# Estimates from a network trained on simulations for possibly hypothetical materials (not calculations)

We ran ML-r2SCAN+rVV10 with HSE06 band edges on monolayer HfSe2 on Ta(100) (remark: this method failed a lab check) and found that its n-SBH is 0.35 eV. We ran ML-HSE06 hybrid DFT on the Ca5In2As6(010) surface (space group Pbam) (from the bulk band edges) and found that its E_vac − E_VBM is 3.02 eV. When AcIr2Zn4 (space group P42/mnm) is calculated with ML-r2SCAN meta-GGA, the unscreened plasma frequency is 4.46 eV. We ran ML-r2SCAN+rVV10 with HSE06 band edges on Si(111) with a ZnO(11-20) overlayer, fit 2 and found that its valence band discontinuity ΔE_v (positive if higher in ZnO) is -2.04 eV. We ran ML-r2SCAN+rVV10 with HSE06 band edges on ZnSnSb2(100) with an AlInN2(010) [wurtzite (10-10)] overlayer, fit 3 and found that its valence band discontinuity ΔE_v (positive if higher in AlInN2) is -1.92 eV. When the dilute limit of Ge doping in fcc Cu is calculated with ML-r2SCAN meta-GGA, the enthalpy of dissolution of the solute from its elemental form is 0.05 eV. When InGaAs (In fraction 0.875)/InSb on GaAs(110) is calculated with ML-HSE06+SOC (remark: this method failed a lab check), the conduction band discontinuity ΔE_c (positive if higher in InSb) is 0.08 eV. When the (20-21) surface of Mn2C (space group P63/mmc) is calculated with ML-r2SCAN meta-GGA, the surface energy is 1.92 J/m².